At the ML-r2SCAN with HSE06's shift level, a-Ba–La–O (42.7 at.% Ba, 5.8 at.% La and 51.5 at.% O) (remark: a learned potential made the glass; this method failed a lab check) shows a predicted E_Tauc of 3.57 eV.
At the ML-r²SCAN level, crystalline PtW on Al2O3, with 2 interfacial O atoms per nm² (remark: a learned potential made the glass) shows an unrelaxed W_sep of 2.25 J/m^2.
According to ML-r2SCAN+rVV10, orthorhombic Ba2InSbSe5 (space group Cmc21, No. 36) has an electron band mass of 0.31 m_e.
At the ML-r²SCAN level, hexagonal U3Ru4Al12 intermetallic (space group P63/mmc, No. 194) shows a heat of formation of -0.57 eV atom⁻¹.
At the ML-r²SCAN level, orthorhombic Na2Ge2Se5 (space group Cmcm, No. 63) shows a predicted bandgap of 2.04 eV.
According to ML-r²SCAN, the (010) facet of monoclinic SrMg9Zn3 intermetallic (space group C2/m, No. 12) has a workfunction of 3.59 eV.
According to ML-HSE06, trigonal La4NS3Br3 (space group P-3m1, No. 164) has a predicted bandgap of 3.41 eV.
At the ML-r2SCAN+rVV10 with HSE06 band edges level, SnO2(100) [P42/mnm]/InP(100) [F-43m], lattice match 2 shows a valence band offset ΔEv (positive if lower in InP) of -2.58 eV.
According to ML-r2SCAN with HSE06 band edges, the PtSn2/O-terminated diamond(001) contact (remark: this method failed a lab check) has an n-type Schottky barrier of 3.13 eV.
At the ML-r2SCAN+rVV10 with HSE06 band edges level, the CuAl2(211) [I4/mcm]/HfO2(111) [P21/c] interface (remark: this method failed a lab check) shows an n-type Schottky barrier of 1.11 eV.
According to an ML model of the study of adsorption in HSE06+D4 (starting from r2SCAN+rVV10's structures), the (100) surface of Li2ScAlS4 (space group C2) has a HSE06-D4 adsorption energy of CO of -0.60 eV.
According to ML-r2SCAN+rVV10, the TiN(001)/TiAl-terminated Ti3AlC(111) interface (remark: this method failed a lab check) has a W_sep of 2.72 J/m^2.
At the ML-r2SCAN+rVV10 level, triclinic C22H20N6NiAu4 (space group P-1, No. 2) shows an effective mass of a hole (m*h) of 4.0 m_e.
At the ML-r²SCAN level, crystalline IrTa on HfO2, with 2 interfacial O atoms per nm² (remark: a learned potential made the glass; this method failed a lab check) shows an effective work function (EWF) of 4.31 eV.
At the ML-r²SCAN level, amorphous Ta77Ge11Si8W4 oxide (remark: a learned potential made the glass) shows a static relative permittivity εr of 15.1.
According to ML-PBEsol, tetragonal Co3TcGeC(101) (space group I4/mmm, No. 139) has a surface formation energy of 2.09 J/m^2.